Machine-learning estimates, not calculations

We ran ML-HSE06 on the Cd_Hf-N_O complex in monoclinic HfO2 (P21/c) and found that its binding energy (positive if they attract) (between neutral defects) is 3.07 eV.
When a vanadium dopant on a C site next to a Ta dopant on a Si site in 4H-SiC is calculated with ML-HSE06, the binding energy (Fermi energy at mid-gap, isolated defects minus complex) is 0.58 eV.
When C occupying one N site directly beside Ni on the Al sublattice in wurtzite AlN is calculated with surrogate HSE06, the energy released by the reaction C_N(0) + Ni_Al(0) → C_N–Ni_Al(0) is 1.25 eV.
When Ta on Zr's site next to Te on O's site in baddeleyite (ZrO2) is calculated with ML-predicted HSE06, the binding energy of the pair in charge state +7 is -0.8 eV.